Estimates for ideal, clean interfaces

Task: estimate the ML-predicted r²SCAN+rVV10 result for orthorhombic BiTi₈O₇(010) on a hexagonal MoTe₂(0001) substrate (remark: this method failed a lab check: work of separation).
Answer: work of separation 0.67 J m⁻²

Task: estimate the ML-predicted r²SCAN+rVV10 result for hexagonal Tm(10-10) on a B2 TmTl(110) substrate.
Answer: work of separation 2.09 J m⁻²

Q: What does ML-predicted r²SCAN+rVV10 give for a film of Rh(111) on NbSi₂(11−21) (remark: this method has passed no lab check, and failed one on pairs that react)?
A: The work of separation is 5.21 J m⁻².

Task: estimate the ML-predicted r²SCAN+rVV10 result for tetragonal Ba₂Nb₅O₉(001) on a tetragonal Mo₂N(001) substrate.
Answer: work of separation 3.24 J m⁻²

Q: What does ML-predicted r²SCAN+rVV10 give for tetragonal NbAs(103) on a tetragonal SrNb₄O₆(001) substrate?
A: The work of separation is 1.33 J m⁻².

Task: estimate the ML-predicted r²SCAN+rVV10 result for fluorite-type DyH₂(111) on a hexagonal ZnS(0001)A [4H polytype] substrate (remark: this method failed a lab check: work of separation).
Answer: work of separation 1.26 J m⁻²

Task: estimate the ML-predicted r²SCAN+rVV10 result for a film of Cu(001) on PtCoO₂(11−20) (remark: this method has passed no lab check, and failed one on pairs that react).
Answer: work of separation 2.34 J m⁻²

Q: What does ML-predicted r²SCAN+rVV10 give for Pm-3n Mo3Ga(100) on P-6m2 ZrTe(10-10)?
A: The work of separation is 1.65 J m⁻².